Estimated by a model fitted to DFT

crystal & method & remark & result \\
\hline
HoRh(110) on a GaP(110) substrate & ML-estimated r2SCAN+rVV10 & this method failed a lab check: work of separation & interface separation energy 2.2 J m⁻² \\
Ac(100) on a LaCrO3(100) substrate & ML-estimated r2SCAN+rVV10 & this method failed a lab check: work of separation & interface separation energy 1.89 J m⁻² \\
I4/mcm CuAl2(110) on P4/nmm HfSiS(001) & ML-estimated r2SCAN+rVV10 & - & interface separation energy 0.61 J m⁻² \\
Rh2P(110) on an Ag(110) substrate & ML-estimated r2SCAN+rVV10 & - & interface separation energy 2.13 J m⁻² \\
P63/mmc Re(10-10) on P21/m ZrS3(001) & ML-estimated r2SCAN+rVV10 & this method failed a lab check: work of separation & interface separation energy 2.24 J m⁻² \\
Pd7Se2(10-1) on a Mg(0001) substrate & ML-estimated r2SCAN+rVV10 & - & interface separation energy 2.86 J m⁻² \\
Cu(110) on a TaB(010) substrate & ML-estimated r2SCAN+rVV10 & - & interface separation energy 4.25 J m⁻² \\
Au(110) on a monoclinic BiVO4(010) substrate & ML-estimated r2SCAN+rVV10 & this method failed a lab check: work of separation & interface separation energy 0.71 J m⁻² \\
ζ-Fe2N-type Mo2C(111) with a Na(110) overlayer & ML-estimated r2SCAN+rVV10 & this method has passed no lab check, and failed one on pairs that react & work of interfacial separation per unit area 1.43 J m⁻² \\
I41/amd WB(001) on P4/nmm CaHI(001) & ML-estimated r2SCAN+rVV10 & this method failed a lab check: work of separation & interface separation energy 0.25 J m⁻² \\
Fm-3m Xe(111) on Pna21 CdP2(100) & ML-estimated r2SCAN+rVV10 & - & interface separation energy 0.17 J m⁻² \\
TiAl(001) on a RbAu(110) substrate & ML-estimated r2SCAN+rVV10 & this method failed a lab check: work of separation & interface separation energy 1.74 J m⁻² \\
PtIn2(110) on a Zr2Ni(110) substrate & ML-estimated r2SCAN+rVV10 & - & interface separation energy 2.84 J m⁻² \\
Cu2ZnSnS4(001) on a SrTiO3(100) substrate & ML-estimated r2SCAN+rVV10 & - & interface separation energy 1.16 J m⁻² \\
Pca21 ZrO2(100) on Pa-3 MgTe2(100) & ML-estimated r2SCAN+rVV10 & - & interface separation energy 0.64 J m⁻² \\
LiZn(100) on a CoSi(110) substrate & ML-estimated r2SCAN+rVV10 & - & interface separation energy 2.33 J m⁻² \\